Estimates for ideal, clean interfaces

cubic SrTl (110) on tetragonal AgAlSe2 (101) | ML-r²SCAN+rVV10 (remark: this method failed a lab check: work of separation) | work of separation: 1.13 J/m²
rock-salt KF (100) on cubic Rb2PbCl6 (111) | ML-r²SCAN+rVV10 | work of separation: 0.26 J/m²
tetragonal AlGaAs2 (001) [zincblende (100)] on orthorhombic LaAsTe (001) | ML-r²SCAN+rVV10 | work of separation: 0.85 J/m²
Pnnm InS(010) on F-43m BP(110) | ML-r²SCAN+rVV10 | work of separation: 1.89 J/m²